Li₄SbNb₃O₁₂ in P2 (T = 300 K) was studied in ML-r2SCAN, where its isotopically pure lattice thermal conductivity equals 3.6 W/m-K. Within ML-r2SCAN, Sr₆BiSbI₆ in Pm is found to have an ion-clamped dielectric constant (r²SCAN) of 4.83. monolayer PdS2 on graphite was studied in ML-r²SCAN+rVV10, where its work per unit area to rigidly separate the interface equals 0.31 J m⁻². Within ML-r2SCAN, Ti2GaSiPd6C4 in P41 is found to have a bulk modulus B of 191 GPa.